Surrogate-model predictions

compound  functional  work of separation [J m⁻²]
tetragonal BaMoO4(112)/orthorhombic Bi2GeO5(100)  ML-r2SCAN+rVV10  1
P6/mmm ThIr5(0001) on P6422 TaSi2(0001)  ML-r2SCAN+rVV10  5.84